At the ML-r2SCAN meta-GGA level, SnSr3O5 in #140 shows an electron effective mass of 0.42 m₀. According to an ML model of a dielectric-dependent hybrid+SOC, β-Al0.5In0.25Ga1.25O3/β-AlIn0.25Ga0.75O3 on β-AlGaO3(010) (remark: this method failed a lab check) has a VBO (β-Al0.5In0.25Ga1.25O3 relative to β-AlIn0.25Ga0.75O3) of 0.21 eV. According to ML-r2SCAN meta-GGA, a dilute Nb solute in W in Im-3m has a dissolution energy from the elemental solute of -0.31 eV. According to ML-r2SCAN meta-GGA, Al7Nb16MgY16(11-20) surface in #149 has a surface energy σ of 1.45 J/m2. At the ML-r2SCAN meta-GGA level, Ba3Lu14As6IrO36 in #11 shows a modulus of rigidity of 61 GPa. At the ML-r2SCAN+rVV10 level, bilayer ScOBr (remark: this method failed a lab check) shows a work of adhesion of 0.213 J/m2. At the ML-r2SCAN meta-GGA level, GaSrRbF6 in #149 shows an electron effective mass of 0.61 m₀. At the ML-r2SCAN meta-GGA level, CuCoSi in #194 shows a modulus of rigidity of 74 GPa.